Task: estimate the ML-HSE result for interstitial N in BaTiN2 (P4/nmm) (remark: further charges may be stable).
Answer: (0/-1) level relative to the valence band maximum 1.3 eV

Task: estimate the ML-r²SCAN result for RhBi2 on Si(001).
Answer: specific interfacial energy 0.3 J/m²